Estimates for ideal, clean interfaces

According to ML-r2SCAN+rVV10, Ccce AuSn4(110) on Im-3m Mo(100) has an ideal work of separation of 3.53 J/m².
According to ML-r2SCAN+rVV10, an Y2BiO2(001)/Be2C(111) stack (remark: this method failed a lab check: work of separation) has an ideal work of separation of 1.1 J/m².
At the ML-r2SCAN+rVV10 level, a SrHg(111)/Ta5Si3(101) stack shows an ideal work of separation of 2.08 J/m².
According to ML-r2SCAN+rVV10, a TaB2(10-11)/Ti3Al(20-21) stack has an ideal work of separation of 3.88 J/m².
At the ML-r2SCAN+rVV10 level, a bixbyite-type Pr2O3(110)/Cu3VS4(110) stack shows an ideal work of separation of 1.31 J/m².
According to ML-r2SCAN+rVV10, a SrP(10-10)/BaSnO3(110) stack has an ideal work of separation of 2.04 J/m².
According to ML-r2SCAN+rVV10, a SrPd2(100)/hexagonal MoS2(0001) stack (remark: this method failed a lab check: work of separation) has an ideal work of separation of 1.29 J/m².
At the ML-r2SCAN+rVV10 level, a ThGe(100)/ThRh3(100) stack shows an ideal work of separation of 5.28 J/m².
According to ML-r2SCAN+rVV10, a Pd3Te2(010)/cubic PbTiO3(100) stack (remark: this method failed a lab check: work of separation) has an ideal work of separation of 1.02 J/m².
According to ML-r2SCAN+rVV10, a tetragonal YSi2(103)/YPt2(100) stack has an ideal work of separation of 2.94 J/m².
At the ML-r2SCAN+rVV10 level, P63/mmc AuSn(10-11) on I4/mcm V5Si3(110) shows an ideal work of separation of 2.84 J/m².
At the ML-r2SCAN+rVV10 level, a BaMoO3(100)/Bi2O2Se(103) stack (remark: this method failed a lab check: work of separation) shows an ideal work of separation of 1.56 J/m².
At the ML-r2SCAN+rVV10 level, Mo2B(101) covered by AgMg(110) (remark: this method has passed no lab check, and failed one on pairs that react) shows an ideal work of separation of 2.79 J/m².
At the ML-r2SCAN+rVV10 level, a CaSe(100)/BaHI(001) stack shows an ideal work of separation of 0.19 J/m².
According to ML-r2SCAN+rVV10, an As2Te3(100)/Mg2NF(100) stack has an ideal work of separation of 0.42 J/m².
At the ML-r2SCAN+rVV10 level, P6/mmm SrAg5(0001) on Pm-3m LaSn3(111) shows an ideal work of separation of 1.66 J/m².